{"compound": "Nb6CaO16", "space_group": "R3m", "system": "temperature: 300", "method": "ML-r2SCAN", "average lattice thermal conductivity κL at room temperature without isotope scattering (Boltzmann transport equation, r2SCAN) [W/m-K]": 1.75}
{"compound": "BaSn2F6·H2O", "space_group": "P-1", "method": "ML-r²SCAN+rVV10", "hole effective mass mh* [m0]": 3.4}
{"compound": "GaAs0.125Sb0.875/GaSb on InP(001)", "method": "ML-HSE06 + SOC", "remark": "this method failed a lab check", "valence band step from GaSb to GaAs0.125Sb0.875 [eV]": -0.10}
{"compound": "I4mm BaSrTi2O6(110) [perovskite (100)] on Pm-3n V3Sn(111)", "method": "ML-r²SCAN+rVV10", "remark": "this method failed a lab check", "work of interfacial separation [J/m^2]": 3.10}